Predictions of a model fitted to DFT for known or invented materials (not simulated directly).

Calculations on P4/mmm TiAl(101) on P-3m1 BaMg2P2(0001) with ML-r²SCAN+rVV10 with HSE06 band edges (remark: this method failed a lab check) yield a hole barrier of 1.56 eV.